Estimated by a model fitted to DFT

Fm-3m Li3Sb(100) on I4/mmm Na4OI2(001) | estimated r²SCAN+rVV10 | interface separation energy: 0.5 J m⁻²